{"formula": "LaPd6Sn4", "sg": "P-6m2", "case": "(21-31) surface", "xc": "ML-r2SCAN", "ΔE_NH₃* (r2SCAN) [eV]": -1.0}
{"formula": "NiCuAl₃", "sg": "P3m1", "case": "(112̄0) surface", "xc": "ML-r2SCAN", "meta-GGA (r2SCAN) adsorption energy for *O [eV]": -1.3}
{"formula": "Zn2Ni3Si", "sg": "R-3m", "case": "(0001) surface", "xc": "ML-RPBE", "ΔE_H (RPBE) [eV]": -0.4}
{"formula": "Sc₃Pd₆Ge₂", "sg": "Im3̄m", "case": "(100) surface", "xc": "an ML model of the study of adsorption in HSE06 (starting from r2SCAN's structures)", "HSE06 ΔE_ads(F) [eV]": -2.5}